Machine-learning estimates.

[ML-RPBE] Pd3Sn2(001) slab (No. 139): work function Φ = 4.2 eV
[ML-r²SCAN] SnC2N2(100) slab (No. 36): valence band maximum below the vacuum level = 5.9 eV
[ML-r²SCAN with HSE06's shift] a-Al2O3-WO3-TiO2 (38.9 mol% Al2O3 and 13.9 mol% TiO2, balance WO3) (remark: a learned potential made the glass; this method failed a lab check): estimated Tauc-plot optical bandgap = 4.2 eV
[ML-r²SCAN with hybrid band edges] monolayer MoTe2 channel with an amorphous Sc0.8Ga0.2O1.5 dielectric (remark: a learned potential made the glass; this method failed a lab check): CBM of Sc0.8Ga0.2O1.5 relative to MoTe2 = 2.0 eV
[ML-r²SCAN+U] NaTlBMo2O15P3 (No. 2): shear modulus = 25 GPa
[ML-r²SCAN+rVV10] Mg2Si2AsP3 (No. 5): average LTC at room temperature excluding isotope scattering, from r2SCAN Boltzmann transport calculations = 20 W m⁻¹ K⁻¹
[ML-r²SCAN] NbHfB2(100) slab (No. 38): DFT-r2SCAN adsorption energy of atomic oxygen = -2.8 eV
[ML-r²SCAN] ZrSrN2 (No. 166): CBM effective mass = 0.3 m₀